The following values are all machine-learning estimates of the named functional's results, rather than calculations or measurements. Some random noise has been added.

The binding energy (neutral pair relative to its separate neutral parts, positive if bound) that estimated HSE06 assigns to a single Zr atom replacing Be and a single Cd atom replacing Be in adjacent positions in the BeO (P63mc) lattice is 0.82 eV.
Within estimated HSE06, the defect-defect binding energy for a single Ni interstitial taken up by the As monovacancy in In0.5Ga0.5As, with In and Ga in alternate (001) planes (the real alloy is mostly random) (remark: all defects neutral) comes to about 1.2 eV.
For the neutral-pair binding energy for Cd on the Sc sublattice and Mg occupying one Sc site side by side in bixbyite Sc2O3, the estimated HSE06 value is about 0.42 eV.
The estimated HSE06 functional places the defect-pair binding energy for the Ag_Mo substitutional defect as a nearest neighbour of O on the Se sublattice in monolayer MoSe2 (remark: all defects neutral) at 0.4 eV.
Note on a single Be atom replacing Hf paired with C occupying one O site at nearest-neighbour distance in polar orthorhombic HfO2 (remark: all defects neutral): binding energy with estimated HSE06 is about 3.11 eV.
